Estimates, from a fitted model

# ML-estimated volume per atom V₀ [Å³]; ML-estimated linear thermal expansion coefficient [10⁻⁶ K⁻¹]; ML-estimated hardness [GPa]; ML-estimated bulk modulus [gigapascals]
B₄Ho₃O₁₂Yb: 11.04 5.6 10.9 160
TbTi₆Sn₆: 20.2 11.4 4.93 100
KRbC₃O₂ (P2₁/c): 17.66 27.6 1.81 26
PH₁₁C₃SClO (P1̄): 10.98 30.1 1.04 10
K₅Tm₃Ga₂Se₁₀: 27.9 19.6 1.66 32
Na2Gd2GeS6 (Cc): 23.4 14.8 2.51 38
Si₄ReBr₂O₄: 20.6 15.0 5.5 26
ErFe2Si2S: 15.07 10.4 7.8 140
Fe₂Sb: 15.37 21.4 3.11 100
TaC2SeCl5O6: 20.2 25.0 1.72 12
K₂HfSi₂O₇: 13.90 10.7 6.5 80
NaLaH₈C₄O₄: 9.94 20.8 2.12 27
Cs₁₃Nb₂Al₆As₁₀: 34.4 24.6 2.02 20
K₂Hf₃SnO₉: 13.40 6.8 8.6 150
SmB₂Os: 13.01 7.5 17.5 210
RuN₃O₉: 13.61 25.7 1.80 13
BBr2F3Pt2: 19.46 20.6 2.50 21
Li₃O: 10.28 29.6 1.76 46
Gd₃OsN₁.₄C₅.₆: 13.49 7.7 11.7 140
K3AsS4: 28.0 34.4 0.86 19
NdSbBr: 28.9 17.5 2.00 53
P₂NiO₆: 11.40 10.6 7.2 80
Ce3BiBr3O6: 18.59 13.5 3.85 76
LiVAsTe₅: 28.3 20.7 1.33 21